Machine-learning estimates, not calculations

Task: estimate the surrogate r2SCAN+rVV10 result for P-31m Ta2N(11-2-1) on Fm-3m GeTe(110) (remark: this method failed a lab check: work of separation).
Answer: work of interfacial separation 1.94 J m⁻²

Q: What does surrogate r2SCAN+rVV10 give for pyrite-type PdAs<sub>2</sub>(111) deposited on trigonal Ag<sub>2</sub>BaS<sub>2</sub>(0001) (remark: this method failed a lab check: work of separation)?
A: The work of interfacial separation is 1.19 J m⁻².

Task: estimate the surrogate r2SCAN+rVV10 result for Pm-3m MgAu(111) on R-3c Al2O3(0001) (remark: this method failed a lab check: work of separation).
Answer: work of interfacial separation 2.55 J m⁻²

Q: What does surrogate r2SCAN+rVV10 give for Chevrel-phase Mo<sub>3</sub>Te<sub>4</sub>(10-11) deposited on orthorhombic GeAsSe(001) (remark: this method failed a lab check: work of separation)?
A: The work of interfacial separation is 0.34 J m⁻².

Task: estimate the surrogate r2SCAN+rVV10 result for C11b TaNi<sub>2</sub>(112) deposited on hexagonal MoS<sub>2</sub>(0001) (remark: this method failed a lab check: work of separation).
Answer: work of interfacial separation 1.45 J m⁻²

Q: What does surrogate r2SCAN+rVV10 give for P63/mmc Re(0001) on P63/mmc Ti3AlC2(0001)?
A: The work of interfacial separation is 5.21 J m⁻².

Q: What does surrogate r2SCAN+rVV10 give for P63/mmc PtSn(10-10) on Pm-3m LaMg(110)?
A: The work of interfacial separation is 2.75 J m⁻².

Q: What does surrogate r2SCAN+rVV10 give for I4/mmm MoSi2(001) on Cmcm ZrSi2(010)?
A: The work of interfacial separation is 3.45 J m⁻².

Task: estimate the surrogate r2SCAN+rVV10 result for YTaO<sub>4</sub>(−111) with a Mo(110) overlayer (remark: this method failed a lab check: a work of adhesion's change between two substrates).
Answer: work of separation (WoS) 1.68 J m⁻²

Q: What does surrogate r2SCAN+rVV10 give for rhombohedral Bi(0001) deposited on hexagonal AlN(0001)B (remark: this method failed a lab check: work of separation)?
A: The work of interfacial separation is 0.82 J m⁻².

Q: What does surrogate r2SCAN+rVV10 give for P-6m2 TaN(10-11) on P63/mmc Tc(0001)?
A: The work of interfacial separation is 4.59 J m⁻².

Q: What does surrogate r2SCAN+rVV10 give for cubic CaTe(100) deposited on cubic InAs(110)?
A: The work of interfacial separation is 0.28 J m⁻².

Q: What does surrogate r2SCAN+rVV10 give for I4/mcm W5Si3(110) on P-4m2 Si3Ge(112) [diamond structure (110)] (remark: this method failed a lab check: work of separation)?
A: The work of interfacial separation is 3.17 J m⁻².

Q: What does surrogate r2SCAN+rVV10 give for P4/mmm MnAl(201) on Fddd TiGe2(010)?
A: The work of interfacial separation is 2.59 J m⁻².

Q: What does surrogate r2SCAN+rVV10 give for D0a Cu<sub>3</sub>Al(021) deposited on tetragonal BaNb<sub>4</sub>O<sub>6</sub>(001)?
A: The work of interfacial separation is 1.55 J m⁻².

Q: What does surrogate r2SCAN+rVV10 give for TiAl3-type NbGa<sub>3</sub>(112) deposited on orthorhombic perovskite CaMnO<sub>3</sub>(010) (remark: this method failed a lab check: work of separation)?
A: The work of interfacial separation is 2.52 J m⁻².

Task: estimate the surrogate r2SCAN+rVV10 result for hexagonal Hf<sub>5</sub>Ge<sub>3</sub>(0001) deposited on hexagonal ZnS(0001)A (remark: this method failed a lab check: work of separation).
Answer: work of interfacial separation 2.44 J m⁻²

Q: What does surrogate r2SCAN+rVV10 give for tetragonal Y<sub>2</sub>BiO<sub>2</sub>(101) deposited on orthorhombic CrB(010)?
A: The work of interfacial separation is 1.86 J m⁻².

Task: estimate the surrogate r2SCAN+rVV10 result for tetragonal Pd<sub>4</sub>Se(100) deposited on tetragonal HfH<sub>2</sub>(101).
Answer: work of interfacial separation 3.4 J m⁻²

Q: What does surrogate r2SCAN+rVV10 give for I4/mcm Ta2Si(211) on Pm-3m KMnF3(111) (remark: this method failed a lab check: work of separation)?
A: The work of interfacial separation is 1.85 J m⁻².

Task: estimate the surrogate r2SCAN+rVV10 result for orthorhombic PbCl<sub>2</sub>(100) deposited on cubic ZnS(110).
Answer: work of interfacial separation 0.4 J m⁻²

Q: What does surrogate r2SCAN+rVV10 give for CaF2-type NiSi<sub>2</sub>(110) deposited on α-SrTa<sub>2</sub>O<sub>6</sub>(001) (remark: this method failed a lab check: work of separation)?
A: The work of interfacial separation is 1.19 J m⁻².

Q: What does surrogate r2SCAN+rVV10 give for hexagonal Nb<sub>3</sub>Se<sub>4</sub>(10-10) deposited on tetragonal Pt<sub>2</sub>Si(112)?
A: The work of interfacial separation is 1.63 J m⁻².

Task: estimate the surrogate r2SCAN+rVV10 result for cubic TiN(100) deposited on FeB-type TiB(001).
Answer: work of interfacial separation 4.24 J m⁻²

Q: What does surrogate r2SCAN+rVV10 give for tetragonal Nb<sub>5</sub>Ge<sub>3</sub>(110) deposited on MgCu2-type HfMo<sub>2</sub>(100)?
A: The work of interfacial separation is 4.45 J m⁻².

Q: What does surrogate r2SCAN+rVV10 give for cubic Mo<sub>3</sub>Ga(100) deposited on cubic GaAs(100) (remark: this method failed a lab check: work of separation)?
A: The work of interfacial separation is 2.83 J m⁻².

Q: What does surrogate r2SCAN+rVV10 give for Pnma PdGe(101) on P6/mmm HfB2(11-20)?
A: The work of interfacial separation is 3.2 J m⁻².

Task: estimate the surrogate r2SCAN+rVV10 result for cubic LaCd(100) deposited on trigonal Nd<sub>2</sub>O<sub>2</sub>Se(01-11) (remark: this method failed a lab check: work of separation).
Answer: work of interfacial separation 1.45 J m⁻²

Task: estimate the surrogate r2SCAN+rVV10 result for rhombohedral LiRhO<sub>2</sub>(0001) deposited on tetragonal Si<sub>3</sub>Ge(112) [diamond structure (110)].
Answer: work of interfacial separation 0.56 J m⁻²

Task: estimate the surrogate r2SCAN+rVV10 result for orthorhombic Ru<sub>5</sub>Si<sub>3</sub>(010) deposited on orthorhombic BaAg<sub>2</sub>(011).
Answer: work of interfacial separation 2.12 J m⁻²

Q: What does surrogate r2SCAN+rVV10 give for Pm-3m ScPd3(100) on Pnma Ru2Si(001)?
A: The work of interfacial separation is 3.68 J m⁻².

Q: What does surrogate r2SCAN+rVV10 give for hexagonal YGa<sub>2</sub>(10-11) deposited on trigonal ZrTe<sub>2</sub>(0001)?
A: The work of interfacial separation is 0.74 J m⁻².